crystal & symmetry & system & theory & remark & result \\
\hline
a-Y$_{64}$P$_{25}$Ti$_6$N$_5$ & - & - & ML-r²SCAN & a learned potential made the glass; the modulus is about 15% above a fully relaxed glass's & tensile modulus 70 GPa \\
interface of GaAs with Si$_{1-x}$Ge$_x$ (x = 0.875) grown on Si(001) & - & - & ML-HSE06 with spin–orbit coupling & this method failed a lab check & conduction band offset ΔE$_c$ (positive if lower in GaAs) 0.0 eV \\
interface of CaTiO$_3$ with NaSbO$_3$ grown on BiScO$_3$(001) & - & - & an ML model of a dielectric-dependent hybrid with spin–orbit coupling & this method failed a lab check & conduction band offset ΔE$_c$ (positive if lower in CaTiO$_3$) -1.6 eV \\
Y$_2$TiO$_5$ & Pnma, orthorhombic & N$_{O}$ defect & ML-HSE06 & further charges may be stable & E(0/+) - E$_{VBM}$ 1.9 eV \\